A fitted model's guesses for materials that may not exist (not calculations).

[ML-r2SCAN with HSE06 band edges] YAu/InGaP₂(110) interface (remark: this method failed a lab check): electron barrier = 0.67 eV